At the ML-HSE06 level, MnVFe2O8 (Cmmm) shows a predicted bandgap of 0.27 eV.